Predictions of a model fitted to DFT for known or invented materials (not simulated directly).

When orthorhombic magnesium manganese oxide MgMn3O8 (Pmn21) is calculated with ML-r²SCAN+rVV10 (remark: without LO-TO splitting), the highest-frequency Γ mode without LO–TO splitting is 766 cm^-1. We ran ML-r2SCAN on triclinic C36H34CoN2O6 (P-1) (remark: without LO-TO splitting) and found that its highest-frequency Γ mode without LO–TO splitting is 3307 cm^-1. We ran ML-r2SCAN on triclinic cadmium indium tin fluoride Cd2In3SnF12 (P-1) (remark: without LO-TO splitting) and found that its highest-frequency Γ mode without LO–TO splitting is 447 cm^-1. We ran ML-r²SCANh on orthorhombic silver chromium titanium selenide AgCrTiSe4 (Ima2) (remark: without LO-TO splitting) and found that its highest-frequency Γ mode without LO–TO splitting is 300 cm^-1. We ran ML-r2SCAN on monoclinic gold tin antimonide Au3SnSb (P21/m) (remark: without LO-TO splitting) and found that its highest-frequency Γ mode without LO–TO splitting is 162 cm^-1. When monoclinic indium phosphate (C2/m) is calculated with ML-r²SCAN0 (remark: without LO-TO splitting), the highest-frequency Γ mode without LO–TO splitting is 1212 cm^-1. When trigonal barium magnesium cadmium fluoride BaMgCdF6 (P-31c) is calculated with ML-r²SCAN+U (remark: without LO-TO splitting), the highest-frequency Γ mode without LO–TO splitting is 487 cm^-1. When triclinic CaMo2O2(PO4)2 (P1) is calculated with ML-r²SCAN+U (remark: without LO-TO splitting), the highest-frequency Γ mode without LO–TO splitting is 1106 cm^-1.